Crystal	Symmetry	System	Method	Remark	Result
(010) Sm16SnS15 surface	Cmmm, no. 65	-	ML-r²SCAN	-	surface energy γ 0.65 J m-2
H35C37N3	Cm	-	ML-r2SCAN+rVV10	-	electron band mass 6.2 m₀
HfNi deposited on amorphous hafnium oxide	-	-	ML-r²SCAN	a learned potential made the glass; this method failed a lab check	effective work function of the metal on the dielectric 3.57 eV
amorphous As78Hf22 oxide	-	-	ML-r²SCAN	a learned potential made the glass	static k value 9.5
amorphous Si0.6Pr0.4O1.8 on a silicon substrate	-	-	ML-r2SCAN with hybrid band edges	a learned potential made the glass; this method failed a lab check; 4f levels left out	electron tunneling barrier 2.35 eV
ZrTi2Cu	P4/mmm, no. 123	-	ML-r²SCAN	-	ΔE_f -0.01 eV/atom
amorphous silicon lanthanum oxynitride (Si0.55La0.45O1.381N0.263)	-	-	ML-r²SCAN	a learned potential made the glass	estimated electronic gap counting tail states 3.63 eV
amorphous Ti52B48 oxide	-	-	ML-r2SCAN+rVV10	a learned potential made the glass	formation energy -2.92 eV/atom
(121) Fe4Co3Si surface	Pmm2, no. 25	-	ML-r²SCAN	-	surface energy γ 2.37 J m-2
OsTa on amorphous SiO2	-	-	ML-r²SCAN	a learned potential made the glass	unrelaxed interfacial separation energy per unit area 2.10 J m-2
Nd3Y2Zn4Ag5	Immm, no. 71	-	ML-r²SCAN	-	bulk modulus 69 GPa
Sc5RhMo2	Pbam, no. 55	-	ML-r²SCAN	-	estimated band gap E_g 0.00 eV
CuFeSc2O5	P-6m2, no. 187	-	ML-r2SCAN+rVV10	-	estimated band gap E_g 0.72 eV
BiO_x-inserted amorphous SiO2/HfO2	-	-	ML-r²SCAN	a learned potential made the glass; this method failed a lab check; the HfO2 is largely crystalline	Vth change -0.719 V
K3NaAl4Zn2Cd6Te16	P-1, no. 2	-	ML-r2SCAN+rVV10 and PBEsol+U	-	high-frequency dielectric constant ε_∞ 7.03
tantalum nitride (100)/ML antimonene contact	-	-	ML-r2SCAN+rVV10 with HSE06 band edges	this method failed a lab check	n-SBH 0.77 eV
BaAg2ThSe4	I222	(011) surface, from the bulk band edges	ML-HSE06	-	ionization potential (IP) 4.36 eV
a-Si0.59B0.23Al0.18O1.79	-	-	ML-r2SCAN with HSE06's shift	a learned potential made the glass; this method failed a lab check	estimated band gap energy by the Tauc method 7.31 eV
Rb3PtSe2	Pnnm, no. 58	-	ML-r2SCAN+rVV10	-	electron band mass 9.4 m₀
amorphous lanthanum phosphate on a ML tungsten diselenide substrate	-	-	ML-r2SCAN with hybrid band edges	a learned potential made the glass; this method failed a lab check	electron tunneling barrier 2.85 eV
zircon-type calcium chromate (101)/cubic barium stannate (110) junction	-	-	ML-r2SCAN+rVV10	this method failed a lab check	interfacial work of separation 1.03 J m-2
Ag11V12S36	C2	neutral S vacancy, S-rich	ML-r²SCAN	-	defect formation energy 0.47 eV
film of molybdenum (110) on lithium oxide (111) (antifluorite structure)	-	-	ML-r2SCAN+rVV10 with HSE06 band edges	-	n-SBH 4.78 eV
LiGaSeS	Cc, no. 9	-	ML-r²SCAN	-	electron band mass 0.32 m₀